Predictions of a model fitted to DFT for known or invented materials

With ML-r2SCAN+rVV10, we obtain for a bilayer of NiAl2Te4 (remark: this method failed a lab check) a reversible work of separation per unit interface area of 0.261 J/m2. Calculations on cubic LuNi (Pm-3m) with ML-DFT (r2SCAN) yield a bulk elastic modulus of 104 GPa. Calculations on rhombohedral FeNb2O6 (R3m) with ML-r2SCANh yield a high-frequency dielectric constant ε_∞ of 5.45. With ML-HSE06 with spin–orbit coupling, we obtain for the GaAs–AlAs0.3125P0.6875 heterointerface, coherently strained to (001)-oriented In0.1875Ga0.8125P (remark: this method failed a lab check) a conduction-band offset (second layer minus the first layer) of -0.41 eV. Calculations on the HgCdTe2(100) [P-4m2] [zincblende (110)]/SiB3(010) [Imma] interface with ML-r2SCAN+rVV10 with HSE06 band edges yield a valence-band offset (film minus the substrate) of 0.65 eV. Calculations on a tetragonal LiSr2YH4O2(101) slab (I4/mmm) with ML-DFT (r2SCAN) yield an E_vac − E_VBM of 4.59 eV. Calculations on a monoclinic Zr3AlZnInIr5(001) slab (C2/m) with ML-DFT-PBEsol yield a work function of 4.41 eV. With an ML model of a learned potential, we obtain for amorphous Ge24Si7S69 a mass density of 2.15 g cm⁻³.